| compound | space group | case | method | remark | result |
|---|---|---|---|---|---|
| NaScSe2 | R-3m | - | ML-r2SCAN | - | Fröhlich coupling constant α for holes 1.5 |
| Bi₆In₂Sc₃TeSe₁₀ | Immm | - | ML-r2SCAN+rVV10 | - | universal elastic anisotropy index 1.8 |
| Ba2Ti4O9F2 | C2/m | - | ML-r2SCAN | - | r2SCAN band gap before spin-orbit correction 2.9 eV |
| Bi2SnO5 | Pnma | - | ML-r2SCAN | - | phonon band center 285 cm^-1 |
| Pt₅SrGe₂ | Immm | - | ML-r2SCAN | - | total solar absorptance of an opaque surface 42 % |
| Ag (111)/Mo₂N (101) interface | - | - | ML-r2SCAN+rVV10 | - | work function difference (Ag minus Mo₂N) 0.7 eV |
| Sc6PtAl2 | P-62m | - | ML-r2SCAN | - | ε2 at 0.5 eV excluding the intraband (Drude) term 49 |
| ordered K₂Se₀.₅S₀.₅ | P4/mmm | - | ML-r2SCAN | - | energy separation between the two lowest conduction bands 1.4 eV |
| PtO(SeO4) | P212121 | (112) surface | ML-r2SCAN+rVV10 | - | mean in-plane tensile surface stress 0.3 N/m |
| Bi₂Rb₃I₆Br₃ | P3̄m1 | - | ML-HSE06 | - | predicted band gap with SOC 1.6 eV |
| La2Pd6Ga | P-3m1 | - | ML-r2SCAN | - | energy of the lowest plasmon mode 10 eV |
| SnAu₂K₂S₄ | P1̄ | nitrogen substituting for sulfur (N_S) | ML-r2SCAN+rVV10 with HSE06 band edges | further charges may be stable | charge-state transition level (0/-) under the CBM 1.1 eV |
| SnLa₄TeSe₈ | Pm | - | ML-r2SCAN | - | phonon band center 119 cm^-1 |
| W₂Ba₃O₉ | I4₁/acd | - | ML-r2SCAN shifted to the HSE06 gap | - | birefringence at a wavelength of 589 nm 0.07 |
| W₂ScTlO₈ | P3̄m1 | - | ML-r2SCAN+rVV10 shifted to the HSE06 gap | - | ideal solar conversion efficiency of a 0.5 micron thick PV cell without phonon-assisted absorption 0 % |
| Ca₄Mn₃O₁₅Ga₃C | P6₃ | - | ML-r2SCAN+U shifted to the HSE06 gap | - | α at 589 nm (direct transitions only) 0 per μm |